Q: What does ML-r²SCANh give for Cs7TiSi10B3As4P12 (space group R3)?
A: The ε_s is 7.9.

Task: estimate the ML-HSE06 result for Ni2BC3O5As3 (space group R3).
Answer: ε_s 4.75

Task: estimate the ML-r²SCAN and r²SCAN+rVV10 result for Ba4Te3S (space group P2/c).
Answer: ε_s 12.1

Task: estimate the ML-r²SCANh result for Li3SbO4 (space group P2/c).
Answer: ε_s 12.4

Task: estimate the ML-r²SCAN+U and HSE06 result for CaV2O4 (space group P21/m).
Answer: ε_s 12.2

Task: estimate the ML-r²SCANh result for LaPaS4 (space group R-3m).
Answer: ε_s 22.8

Task: estimate the ML-r2SCAN result for K3BeZn6Ga5S16 (space group P3m1).
Answer: ε_s 9.2

Task: estimate the ML-r²SCAN+rVV10 result for CsLaMo2O8 (space group P-3m1).
Answer: ε_s 7.7

Task: estimate the ML-r²SCAN, with HSE06's ε∞ result for KBa5Hf5NbO18 (space group Pmmm).
Answer: ε_s 60.7

Q: What does ML-HSEsol give for Mg2ZnAlSi2As5Se (space group P1)?
A: The ε_s is 10.1.

Task: estimate the ML-r²SCANh result for K6Tc3W2N13 (space group I222).
Answer: ε_s 9.7

Q: What does ML-PBEsol+U give for AgCoF3 (space group P-1)?
A: The ε_s is 8.6.

Task: estimate the ML-r²SCAN+rVV10 result for Al3Ga10Si6PN12 (space group Pmc21).
Answer: ε_s 10.6

Q: What does ML-r²SCAN+U and HSE06 give for BaNiIrO6 (space group P312)?
A: The ε_s is 14.3.

Task: estimate the ML-r2SCAN result for Zr2N2Se (space group P63/mmc).
Answer: ε_s 22.0

Task: estimate the ML-r2SCAN result for Li3TaO4 (space group Pmn21).
Answer: ε_s 6.04

Q: What does ML-r2SCAN give for Li5AlF8 (space group P4332)?
A: The ε_s is 6.24.

Q: What does ML-r2SCAN give for KInO2 (space group Pna21)?
A: The ε_s is 7.7.

Task: estimate the ML-r2SCAN result for Cs2Ca4SiAs2 (space group I4/mmm).
Answer: ε_s 15.3

Task: estimate the ML-r²SCAN+U and HSE06 result for Ca2Cu5O7 (space group P2/m).
Answer: ε_s 11.1

Q: What does ML-r²SCAN and r²SCAN+rVV10 give for K4Zr2Zn2Se7S (space group C2/c)?
A: The ε_s is 19.5.

Q: What does ML-r²SCAN+U and HSE06 give for BaScPuO6 (space group P-31c)?
A: The ε_s is 14.6.

Task: estimate the ML-r2SCAN result for H4C6SeN3 (space group P31m).
Answer: ε_s 3.97

Q: What does ML-r²SCAN+U and HSE06 give for Al3GaAg4S8O32 (space group Pmn21)?
A: The ε_s is 7.0.

Task: estimate the ML-r2SCAN result for Na6AlAs3 (space group P63/m).
Answer: ε_s 11.8

Q: What does ML-r²SCAN+U, with HSE06's ε∞ give for La7ScMo6O30 (space group R-3)?
A: The ε_s is 26.7.

Task: estimate the ML-r²SCAN+U, with HSE06's ε∞ result for Ba3Ni2PtO9 (space group Pnma).
Answer: ε_s 16.3

Task: estimate the ML-r²SCAN+U and HSE06 result for RbCoO2 (space group I-42d).
Answer: ε_s 11.8

Q: What does ML-r²SCAN and r²SCAN+rVV10 give for NbTeO5 (space group P1)?
A: The ε_s is 29.3.

Q: What does ML-r²SCAN and r²SCAN+rVV10 give for Mg3GeSe4 (space group Pmm2)?
A: The ε_s is 22.2.

Task: estimate the ML-r2SCAN result for Ca2YSbSe3O3 (space group P21/c).
Answer: ε_s 19.1

Q: What does ML-HSE06 give for AgCdFeS3 (space group Cm)?
A: The ε_s is 9.9.